## SrZn2Ga2Ag (Fmm2)
ML-DFT (r2SCAN) results
worst-axis ρ0λ: 17.7 ×10⁻¹⁶ Ω m²